* Sr₅Ca₂TiAg₁₀ [Pmmn]: ML-DFT (r2SCAN) hydrostatic bulk modulus 39 GPa
* Ba₃Al₂Zn₂Rh₃ [P6̄m2]: ML-DFT (r2SCAN) hydrostatic bulk modulus 48 GPa
* YSc₃SbPd₃ [Pm]: ML-DFT (r2SCAN) hydrostatic bulk modulus 96 GPa
* HfMn2NiB2O9 [P-1]: ML-DFT (r2SCAN) hydrostatic bulk modulus 176 GPa
* MnHfNiAl [F-43m]: ML-DFT (r2SCAN) hydrostatic bulk modulus 163 GPa
* Pd4TiAl5 [P4/mmm]: ML-DFT (r2SCAN) hydrostatic bulk modulus 153 GPa
* Mg₅ZrAu₆ [Immm]: ML-DFT (r2SCAN) hydrostatic bulk modulus 95 GPa
* Hf₄Zr₁₂Al₄SbAs₃N₈ [P6̄m2]: ML-DFT (r2SCAN) hydrostatic bulk modulus 163 GPa
* Be₃Mn₄Ge₃O₁₂Se [P4̄3n]: ML-r²SCAN+U hydrostatic bulk modulus 110 GPa
* Pr₁₂B₁₂H₅Br₁₀ [P1̄]: ML-r²SCAN+rVV10 hydrostatic bulk modulus 40 GPa
* BaCaSc3InPd9 [R3m]: ML-DFT (r2SCAN) hydrostatic bulk modulus 95 GPa
* Sc₄IrGe₂Al [R3̄m]: ML-DFT (r2SCAN) hydrostatic bulk modulus 102 GPa